Surrogate-model predictions for materials that may not exist (not first-principles results):

We ran ML-DFT (r2SCAN) on Ca3Ti14Ga21Ag2Sn7 (Cm) and found that its elastic constant C<sub>66</sub> is 60.4 GPa. We ran ML-r2SCAN+rVV10 shifted to the HSE06 gap on TaNbInBiO<sub>8</sub> (Pnnm) and found that its long-wavelength birefringence is 0.074. When Y<sub>15</sub>IrSi<sub>16</sub> (Cmm2) is calculated with ML-DFT (r2SCAN), the unscreened plasma energy (minimum over polarisation directions) is 1.37 eV. We ran ML-r2SCAN and HSE06 on CuV<sub>3</sub>O<sub>9</sub> (Cc) and found that its maximum shear piezoelectric coefficient d is 8.1 pC/N.